* Bi(0001)/CaF$_{2}$(110) interface: ML-r2SCAN+rVV10 with HSE06 band edges electron barrier 4.99 eV
* Au(111)/ZnF$_{2}$(110) interface: ML-r2SCAN+rVV10 with HSE06 band edges electron barrier 1.50 eV
* W(110)/Ta$_{2}$O$_{5}$(110) interface: ML-r2SCAN+rVV10 with HSE06 band edges electron barrier 1.05 eV
* Pt(111)/Y$_{2}$SiO$_{5}$(001) interface: ML-r2SCAN+rVV10 with HSE06 band edges electron barrier 4.21 eV